Surrogate-model predictions for materials that may not exist (not calculations):

We ran ML-r2SCAN on NaV2N4 (C2/c) and found that its ΔHf is -0.8 eV atom⁻¹.

We ran ML-r2SCAN+rVV10 on Na2AgYBr6 (R3) and found that its effective hole mass is 3 m_0.

When amorphous Si77Ba11B8La4 oxynitride with 22% N is calculated with ML-r2SCAN+rVV10 (remark: a learned potential made the glass), the ΔE_form is -2.6 eV atom⁻¹.

When a (210)-oriented surface of HfGaSn (Pnma, orthorhombic) is calculated with an ML model of the study of adsorption in HSE06+D4 (starting from r2SCAN's structures), the adsorption energy ΔE_O calculated with HSE06+D4 is -1.8 eV.